1. Ca10Y15As6Ir9 (space group P63/mcm): ML-r²SCAN ε″ (interband, 1.25 eV) 20.0
2. Sn5GaBi2 (space group Pbam): ML-r²SCAN+rVV10 ε″ (interband, 1.25 eV) 57.1
3. Mg12In12Bi36IrPt3 (space group P4/mmm): ML-r²SCAN ε″ (interband, 1.25 eV) 40.1
4. V3Pd2Pt3 (space group P-3m1): ML-r²SCAN ε″ (interband, 1.25 eV) 43.2
5. Zn3Ge4Te9Au8 (space group Imm2): ML-r²SCAN+rVV10 ε″ (interband, 1.25 eV) 14.3
6. RhPd6Ag (space group C2/m): ML-r²SCAN ε″ (interband, 1.25 eV) 44.4
7. Mn2AlFe2Rh3 (space group I212121): ML-r²SCAN ε″ (interband, 1.25 eV) 31.2
8. Y8As3Te5 (space group R-3m): ML-r²SCAN ε″ (interband, 1.25 eV) 5.11
9. SrAu5Sn2 (space group Immm): ML-r²SCAN ε″ (interband, 1.25 eV) 28.4
10. Ti4Nb14Ni4Rh3 (space group Cmmm): ML-r²SCAN ε″ (interband, 1.25 eV) 53.3
11. Zr3Co2RhGa3 (space group P-62m): ML-r²SCAN ε″ (interband, 1.25 eV) 17.8
12. Hf2Ni2Rh4C (space group I4/mmm): ML-r²SCAN ε″ (interband, 1.25 eV) 29.1
13. FeZn2CuN (space group P4/mmm): ML-r²SCAN ε″ (interband, 1.25 eV) 21.6
14. Ba4Sr3YBi4 (space group R3m): ML-r²SCAN+rVV10 ε″ (interband, 1.25 eV) 4.78
15. RbZn4Sn3RhAu3 (space group P-3m1): ML-r²SCAN ε″ (interband, 1.25 eV) 21.2
16. Ni5Pt2Cu2 (space group I4/mmm): ML-r²SCAN ε″ (interband, 1.25 eV) 35.8